| crystal | method | remark | hole barrier from the first layer into the second [eV] |
|---|---|---|---|
| In0.25Ga0.75As0.3125Sb0.6875/In0.5Al0.5As0.875Sb0.125 interface grown on InP(001) | ML-HSE06 + spin-orbit coupling | this method failed a lab check | 0.77 |
| Al0.9375Ga0.0625As0.375Sb0.625/AlGaSb (Al content 50%) interface grown on GaSb(001) | ML-HSE06 + spin-orbit coupling | this method failed a lab check | -0.32 |
| ZnCdSe (Zn content 50%)/InGaAs (In content 50%) interface grown on InAs0.0625P0.9375(110) | ML-HSE06 + spin-orbit coupling | this method failed a lab check | -0.90 |
| GaAs0.0625Sb0.9375/In0.6875Ga0.3125Sb on InAs(001) | ML-HSE06 + spin-orbit coupling | this method failed a lab check | -0.25 |
| InP/In0.375Al0.625As0.6875Sb0.3125 interface grown on GaSb(001) | ML-HSE06 + spin-orbit coupling | this method failed a lab check | -0.32 |
| Al0.0625Ga0.9375As0.5625Sb0.4375/In0.4375Al0.125Ga0.4375As interface grown on InP(001) | ML-HSE06 + spin-orbit coupling | this method failed a lab check | 0.38 |
| HgZnSe (Hg content 12.5%)/AlAs interface grown on Zn0.4375Mg0.5625S(001) | ML-HSE06 + spin-orbit coupling | this method failed a lab check | -0.28 |
| InGaAs (In content 68.75%)/In0.1875Al0.8125As0.75Sb0.25 interface grown on GaSb(001) | ML-HSE06 + spin-orbit coupling | this method failed a lab check | 0.10 |
| GaSb/InPSb (Sb content 37.5%) interface grown on Al0.4375Ga0.5625Sb(001) | ML-HSE06 + spin-orbit coupling | this method failed a lab check | 0.39 |
| AlAsSb (Sb content 87.5%)/HgCdS (Hg content 37.5%) interface grown on InP(001) | ML-HSE06 + spin-orbit coupling | this method failed a lab check | 1.39 |
| InAlP (In content 56.25%)/InAsP (P content 62.5%) interface grown on GaAs(001) | ML-HSE06 + spin-orbit coupling | this method failed a lab check | -0.66 |
| In0.125Ga0.875As0.6875P0.3125/Hg0.375Mg0.625S on MgS0.3125Se0.6875(001) | ML-HSE06 + spin-orbit coupling | this method failed a lab check | 1.43 |
| ZnO/Al0.875Ga0.125N on AlN(0001) | ML-HSE06 + spin-orbit coupling | this method failed a lab check | 0.87 |
| InGaSb (In content 50%)/In0.25Al0.375Ga0.375As0.25P0.75 interface grown on InAs(001) | ML-HSE06 + spin-orbit coupling | this method failed a lab check | 0.86 |
| InGaAs (In content 62.5%)/InAlAs (In content 62.5%) interface grown on In0.125Al0.875As(001) | ML-HSE06 + spin-orbit coupling | this method failed a lab check | 0.20 |
| Si0.0625Ge0.9375/InP on AlAs(001) | ML-HSE06 + spin-orbit coupling | this method failed a lab check | 0.80 |
| InGaAs (In content 93.75%)/In0.6875Ga0.3125As0.1875P0.8125 interface grown on GaSb(001) | ML-HSE06 + spin-orbit coupling | this method failed a lab check | 0.06 |
| InGaAs (In content 62.5%)/In0.9375Ga0.0625As0.25P0.75 interface grown on InP(001) | ML-HSE06 + spin-orbit coupling | this method failed a lab check | 0.32 |
| AlAs/InAlP (In content 81.25%) interface grown on GaAs(001) | ML-HSE06 + spin-orbit coupling | this method failed a lab check | -0.07 |
| AlSb/InP interface grown on GaSb(110) | ML-HSE06 + spin-orbit coupling | this method failed a lab check | 0.51 |
| In0.3125Ga0.6875P/Zn0.6875Cd0.3125S on In0.125Al0.875As(001) | ML-HSE06 + spin-orbit coupling | this method failed a lab check | 0.94 |
| AlGaN (Al content 25%)/InAlN (In content 25%) interface grown on ZnO(0001) | ML-HSE06 + spin-orbit coupling | this method failed a lab check | 0.09 |
| SiGe (Ge content 28.125%)/SiGe (Ge content 18.75%) interface grown on AlAs(110) | ML-HSE06 + spin-orbit coupling | this method failed a lab check | 0.06 |
| InAs/Zn0.5Cd0.5Se0.6875Te0.3125 on InAs(110) | ML-HSE06 + spin-orbit coupling | this method failed a lab check | 0.47 |
| InGaAs (In content 87.5%)/Zn0.5625Cd0.4375S0.3125Se0.6875 interface grown on InP(001) | ML-HSE06 + spin-orbit coupling | this method failed a lab check | 1.01 |
| AlP/GaAsP (P content 6.25%) interface grown on GaAs0.9375P0.0625(001) | ML-HSE06 + spin-orbit coupling | this method failed a lab check | -0.93 |
| In0.8125Al0.1875As0.625P0.375/MgSeTe (Te content 50%) interface grown on GaSb(001) | ML-HSE06 + spin-orbit coupling | this method failed a lab check | 0.87 |
| In0.3125Ga0.6875As0.75Sb0.25/CdSSe (Se content 56.25%) interface grown on GaAs(110) | ML-HSE06 + spin-orbit coupling | this method failed a lab check | 1.33 |
| GaN/Mg0.125Cd0.125Zn0.75O interface grown on AlN(0001) | ML-HSE06 + spin-orbit coupling | this method failed a lab check | -0.08 |
| In0.5625Al0.25Ga0.1875As/InAlAs (In content 12.5%) interface grown on InP(001) | ML-HSE06 + spin-orbit coupling | this method failed a lab check | 0.21 |
| In0.1875Al0.125Ga0.6875As0.375P0.625/ZnSeTe (Te content 18.75%) interface grown on GaAs(001) | ML-HSE06 + spin-orbit coupling | this method failed a lab check | 0.25 |
| AlSb/Al0.0625Ga0.9375Sb on In0.625Al0.375As(001) | ML-HSE06 + spin-orbit coupling | this method failed a lab check | -0.43 |